Rough figures, taken from calculations and perturbed at random

Q: What does approximate HSE06 give for an oxygen vacancy beside silicon at a hafnium site in polar orthorhombic HfO2?
A: The binding energy for Si_Hf(-2) + v_O(-2) → Si_Hf–v_O(-4) is 1.96 eV.